According to ML-r2SCAN+rVV10, cubic Si(110) grown on tetragonal Ba2OTe(001) (remark: this method failed a lab check) has a work of separation of 0.53 J/m².
According to ML-r2SCAN+rVV10, bilayer HfTe2 (remark: this method failed a lab check) has a work of separation of 0.310 J/m².
At the ML-r2SCAN level, a dilute Co solute in Mo shows a heat of solution from its element of 0.89 eV.
According to ML-r2SCAN, triclinic Li6NiS4 [P1] has a formation energy of -1.23 eV/atom.
According to ML-r2SCAN, melt-quenched amorphous molybdenum-silicon (68 at.% Mo and 32 at.% Si) (remark: a learned potential made the glass) has a density of 8.27 g/cm³.
According to ML-HSE06, rhombohedral LiPu4Mg4Tl7Se16 [R3m] has an estimated band gap of 0.91 eV.
According to ML-r2SCAN+rVV10, cubic Na3SbSe3 [P2_13] has an electron effective mass of 2.12 m_e.
At the ML-r2SCAN with HSE06 band edges level, an Al-for-Sn substitution in tetragonal Be2SnSiAs4 [I-4] (under the most favorable growth conditions for the defect) (remark: further charges may be stable) shows a formation energy with Fermi level in mid gap of -0.20 eV.